Mn4YBi (space group P4/mmm, #123) by ML-r²SCAN → single-crystal elastic constant C11 100 GPa
AlGe2Rh (space group P4/mmm) by ML-r²SCAN → single-crystal elastic constant C11 183 GPa
MgCaFeZn (space group F-43m, #216) by ML-r²SCAN → single-crystal elastic constant C11 69 GPa
Ru2HfCu (space group P4/mmm) by ML-r²SCAN → single-crystal elastic constant C11 284 GPa